Surrogate-model predictions

h-BN (space group P63/mmc), interstitial F and the H interstitial on neighbouring sites
functional: ML-predicted HSE06
remark: shallow levels aren't counted
(0/-2) level measured from the valence band maximum: 4.6 eV

Hf0.5Zr0.5O2 in hafnia's polar orthorhombic form, with Hf and Zr in alternate (001) planes, nearest-neighbour configuration of the As_Zr substitutional defect and Be at an interstitial site
functional: ML-HSE06
fixed-charge binding energy (q = -3): 1.45 eV